Properties predicted by machine learning for real and hypothetical materials (not first-principles results)

## InGa3Pb4O12 [Imma]
ML-r²SCAN+U results
shear modulus: 69 GPa

## C14H15NO3S [P2_1, no. 4]
ML-HSE06 results
predicted band gap: 4.59 eV

## non-crystalline 67Al2O3–16.5P2O5–16.5HfO2 (mol%)
ML-r²SCAN+rVV10 results
remark: a learned potential made the glass
elastic modulus: 127 GPa

## Hg2BiInSe5(010) surface [Cmc2_1, no. 36]
ML-r2SCAN results
ionisation energy: 5.80 eV